Estimates, from a fitted model

ML-estimated bulk modulus [GPa]:
Ba2O is 15.9
Ag2MoS4 is 19.6
B50Ir23 (P-1) is 298
Nb0.6Hf0.4 is 132
In0.539Nb3Te3.88Se0.12 is 74
LaDyO3 is 145
Fe10LuRu2 is 156
CaEu7O12Ru2 is 138
CaMnSe6Si2 is 39.1
Ce3Os2P8 is 117
OsV2 is 271
Mg0.962Al0.098Si0.9212Ge0.0188O2.989 is 153
Tl2TcF6 is 30.2
AsRbSe3 is 14.3
Ga0.2695In0.2695Nb3Te4 is 73
ZrC0.893N0.047 is 223
Al0.17Ga0.83PO4 is 40.1
CrO6RbSi2 is 101
Rh2Se3 is 119
MoH2PdO5 is 36.1
Rb0.95Na0.05Cl is 16.8
Ba3Ga3Ge2NbO14 is 96
CoTe0.2S1.8 is 90
HNi3 is 196